Q: What does ML-r2SCAN meta-GGA give for InMg₂Ba₈ (C2/m)?
A: The density is 3.80 g/cm³.

Q: What does ML-r2SCAN meta-GGA give for Ba2SrCu2 (P4/mbm)?
A: The density is 4.64 g/cm³.

Task: estimate the ML-r2SCAN meta-GGA result for Al₂CuRh₄Mn (P4/mmm).
Answer: density 9.1 g/cm³

Task: estimate the ML-r2SCAN meta-GGA result for NaCuCdSnSe4 (I-4).
Answer: density 4.84 g/cm³

Task: estimate the ML-revTPSS result for RhGaZnMn (Pca2₁).
Answer: density 8.89 g/cm³

Task: estimate the ML-r2SCAN meta-GGA result for Pt₈Fe₇Si₈ (F4̄3m).
Answer: density 11.0 g/cm³

Task: estimate the ML-r2SCAN+U result for BaNaSbF₆ (P312).
Answer: density 4.03 g/cm³

Q: What does ML-r2SCAN+rVV10 give for C₁₅H₁₁NO₃Se (P1̄)?
A: The density is 1.75 g/cm³.